# Predictions of a model fitted to DFT for materials that may not exist

## a-ZrO<sub>2</sub> with a crystalline Al<sub>3</sub>Re overlayer
ML-DFT (r2SCAN) results
remark: a learned potential made the glass; this method failed a lab check
effective work function: 3.7 eV

## a-ZrO<sub>2</sub> with a Hf<sub>3</sub>Si overlayer
ML-DFT (r2SCAN) results
remark: a learned potential made the glass; this method failed a lab check
effective work function: 3.7 eV

## a-HfSiO<sub>4</sub> with a largely disordered AlZr overlayer, with 2 interfacial O atoms per nm²
ML-DFT (r2SCAN) results
remark: a learned potential made the glass; this method failed a lab check
effective work function: 3.9 eV

## a-HfO<sub>2</sub> with a Zr<sub>3</sub>Au overlayer
ML-DFT (r2SCAN) results
remark: a learned potential made the glass; this method failed a lab check
effective work function: 3.5 eV

## crystalline Mo3NbN4 on amorphous ZrO2 with 4.5 O/nm² between them
ML-DFT (r2SCAN) results
remark: a learned potential made the glass; this method failed a lab check
effective work function: 4.8 eV

## a-HfO<sub>2</sub> with a largely disordered Lu<sub>3</sub>Pd overlayer
ML-DFT (r2SCAN) results
remark: a learned potential made the glass; this method failed a lab check
effective work function: 3.3 eV

## crystalline Nb3Mo on amorphous Al2O3
ML-DFT (r2SCAN) results
remark: a learned potential made the glass; this method failed a lab check
effective work function: 4.0 eV

## a-SiO<sub>2</sub> with a Ga<sub>3</sub>Cu overlayer
ML-DFT (r2SCAN) results
remark: a learned potential made the glass; this method failed a lab check
effective work function: 4.2 eV

## a-Al<sub>2</sub>O<sub>3</sub> with a crystalline V<sub>3</sub>Pb overlayer
ML-DFT (r2SCAN) results
remark: a learned potential made the glass; this method failed a lab check
effective work function: 4.0 eV

## a-Al<sub>2</sub>O<sub>3</sub> with a PbTa overlayer
ML-DFT (r2SCAN) results
remark: a learned potential made the glass; this method failed a lab check
effective work function: 4.3 eV

## a-Al<sub>2</sub>O<sub>3</sub> with a Ga<sub>3</sub>Ir overlayer
ML-DFT (r2SCAN) results
remark: a learned potential made the glass; this method failed a lab check
effective work function: 3.8 eV

## Re3Fe on amorphous ZrO2
ML-DFT (r2SCAN) results
remark: a learned potential made the glass; this method failed a lab check
effective work function: 4.3 eV

## a-Al<sub>2</sub>O<sub>3</sub> with a crystalline Hf<sub>3</sub>TaN<sub>4</sub> overlayer, with 4.5 interfacial O atoms per nm²
ML-DFT (r2SCAN) results
remark: a learned potential made the glass; this method failed a lab check
effective work function: 4.2 eV

## a-HfO<sub>2</sub> with a Pt<sub>3</sub>W overlayer, with 4.5 interfacial O atoms per nm²
ML-DFT (r2SCAN) results
remark: a learned potential made the glass; this method failed a lab check
effective work function: 5.3 eV

## a-HfO<sub>2</sub> with a PbSi<sub>3</sub> overlayer
ML-DFT (r2SCAN) results
remark: a learned potential made the glass; this method failed a lab check
effective work function: 4.0 eV

## a-ZrO<sub>2</sub> with a Ni<sub>3</sub>Co overlayer
ML-DFT (r2SCAN) results
remark: a learned potential made the glass; this method failed a lab check
effective work function: 4.4 eV